Estimates, from a fitted model

Each compound, then its ML-estimated indentation hardness [gigapascals]
SrZrAlVO7 is 7.4
Dy10.92IrCd2.08 is 1.69
Al7Pt3 is 9.3
Mn2ErGe2 is 4.09
Zn2Ge3S3 is 3.02
HfTaTi (Im-3m, cubic) is 2.96
Ga2V is 4.58
SnRh3C is 5.4
HfRh3B is 8.0
Y2Se3O12 is 3.51
Cs9LaSb3As is 0.83
V3Ge4 is 6.5
SmAgTe2 is 1.33
Cr0.25Al0.75F1.9 (Fm-3m, cubic) is 7.1
Fe7.65Ni1.35S8 is 3.52
Ti0.95Nb0.05C is 30.7
Nb0.99Re0.01 (Im-3m, cubic) is 0.97
La3Ga5O12 is 10.2
P42/m ZrH3.4Gd0.6 is 4.53
CoBi2 is 2.85
Y0.97Sc0.03H1.9 is 3.62
ZrTaEuVGa is 4.56
Hf0.43Ta0.57C0.96 is 22.0
Zr2.4Ni2Sn0.6 is 8.9
Na3S2 is 0.90
Sr(Ru2Al)6 is 8.8
Zr2Ni0.99Pd0.01 is 5.7